# Surrogate-model predictions for real and hypothetical materials (not first-principles results)

an ML model of a dielectric-dependent hybrid + spin-orbit coupling gives Y0.5Bi0.5ScO3/BaSnO3 on KNbO3(001) (remark: this method failed a lab check) an electron barrier from the first layer into the second of -2.18 eV.
ML-hybrid DFT (HSE06) predicts that tetragonal AlIn4Rh2 (I4/mmm, No. 139) has an estimated band gap of 0.00 eV.
an ML model of a dielectric-dependent hybrid + spin-orbit coupling gives the β-(AlxIn1−x)2O3 (x = 0.75)/β-AlxIn1−xGaO3 (x = 0.5) heterojunction on a (010) β-Ga2O3 substrate (remark: this method failed a lab check) a hole barrier from the first layer into the second of -0.44 eV.
ML-r²SCAN+rVV10 gives the monoclinic PdS3Sn (120) surface (P2_1/c, No. 14) a surface energy of 0.37 J/m².
ML-r²SCAN+rVV10 gives amorphous La2O3-Al2O3-TiO2 (molar ratio 50.5:29.7:19.8) (remark: a learned potential made the glass) a Young's modulus of 90 GPa.
ML-r²SCAN+U gives monoclinic lanthanum nickel manganite (C2/m, No. 12) an estimated band gap of 1.73 eV.
ML-DFT (r2SCAN) predicts that SbAlSeS3 (P21/c) has an energy of formation of -0.60 eV per atom.
ML-hybrid DFT (HSE06) gives monoclinic F7TlZr (P2_1/c, No. 14) an electronic permittivity of 2.53.
ML-DD-RSH-CAM predicts that monoclinic magnesium metasilicate (C2/c, No. 15) has an estimated band gap of 9.11 eV.
ML-hybrid DFT (HSE06) predicts that the monoclinic Cs2In(SeO4)2·6H2O (100) surface (P2_1/c, No. 14) (from the bulk band edges) has an ionization potential of 7.49 eV.
ML-DFT (r2SCAN) predicts that monoclinic In2LaPt2 (P2_1/m, No. 11) has a bulk modulus of 103 GPa.
ML-DFT (r2SCAN) gives tetragonal Cu9Li9Sb2Ti4 (P4/mmm, No. 123) a bulk modulus of 64 GPa.
ML-r²SCAN+rVV10 gives Cd3HfS2Cl6 (P21/c) a mean electron mass of 1.75 electron masses.
ML-r²SCAN+rVV10 gives the monoclinic Ca6SSe5 (021) surface (C2/m, No. 12) an ionization potential of 5.05 eV.
ML-r²SCAN+rVV10 with HSE06 band edges gives the point defect N_Te in orthorhombic Ag2S2SnTe (Imm2, No. 44) (remark: further charges may be stable) a transition level above valence band (0/-1) of 0.32 eV.
ML-hybrid DFT (HSE06) gives orthorhombic Mo2O7Sn (Pnma, No. 62) an estimated band gap of 1.72 eV.